Approximate values: calculated results with some random noise added.

The approximate dielectric-dependent hybrid+SOC conduction band lineup (Sr0.5Ca0.5Zr0.75Ti0.25O3 measured from CaHf0.75Sn0.25O3) for the CaHfxSn1−xO3 (x = 0.75)/Sr0.5Ca0.5Zr0.75Ti0.25O3 heterojunction (substrate: NdScO3(001)) (remark: this method failed a lab check: barrier for electrons) is about -1.48 eV.
We consider Si migration by the interstitial mechanism in CdTe (F-43m, zinc-blende, charge +2), for which the approximate DFT (r2SCAN) 3D migration energy barrier Em is about 0.5 eV.
Checked the approximate DFT (r2SCAN) energy of the lowest-lying structure found with net charge 0 and pair distance 4.91 Å, referenced to the closest pair for the F_O–La_Zr center in zircon-type ZrSiO4 and got about 0.33 eV.
Approximate DFT (r2SCAN) predicts the work of adhesion Wad for rigid separation for crystalline V3NbC4 on an amorphous HfO2 substrate (remark: a learned potential made the glass) to be about 0.93 J/m2.
Method: approximate r2SCAN+rVV10 with HSE06 band edges; property: conduction band lineup (YCuO2 measured from SrBr2); structure: the YCuO2(10-10)/SrBr2(100) interface; value: about -0.16 eV.
For the Ca_Ga–Zn_Ga center in beta-Ga2O3 (remark: the host may rearrange around Ca_Ga–Zn_Ga(+1)), approximate hybrid DFT (HSE06) gives the (+1/0) level's depth below the conduction band minimum as about 3.87 eV.
The approximate DFT (r2SCAN) value of the Gibbs free energy of grain boundary segregation for titanium in iridium at 450 K is -0.08 eV.
Property: separation work; system: two-layer RhNiTe4 (remark: this method failed a lab check: work of separation); approximate r2SCAN+rVV10 value: about 1.02 J/m2.
Checked the approximate DFT (r2SCAN) impurity energy on the As sublattice in the first atomic plane of Al0.25Ga0.75As, referenced to the principal interfacial site for N substituting for As at the Al0.25Ga0.75As/GaAs(001) heterointerface (1.56 x 10^14 cm^-2) and got about 0.0 eV.
The entry for the Ga_Zn–N_O center in B4 ZnO records the approximate hybrid DFT (HSE06) complex binding energy (positive means attraction) for neutral defects as about 2.0 eV.
The complex binding energy (positive means attraction) for N_O^+2 + N_O^+2 ⇌ (N_O-N_O)^+4 for the N_O–N_O center in rhombohedral LaAlO3 (R-3c, No. 167) (remark: the host may rearrange around N_O(+2)), according to approximate PBE0, is 3.58 eV.
For reference, the approximate hybrid DFT (HSE06) complex binding energy (positive means attraction) for F_i^-1 + F_i^0 ⇌ (F_i-F_i)^-1 for the F_i–F_i center in bixbyite In2O3 (remark: F_i–F_i can rearrange into a lower defect; F_i can rearrange into a lower defect) is about 0.2 eV.
What does approximate DFT (r2SCAN) give for the strongest segregation energy of Ga in Cu at 550 K? about -0.2 eV.
Applied to the B_Si–Mn_i center in diamond cubic Si (Fd-3m, No. 227), approximate hybrid DFT (HSE06) gives the complex binding energy (positive means attraction) for neutral defects as about 1.72 eV.
For the Sr2Sn(001)/HfSe2(0001) interface, the conduction band lineup (Sr2Sn measured from HfSe2) expected from approximate r2SCAN+rVV10 with HSE06 band edges is about 0.4 eV.
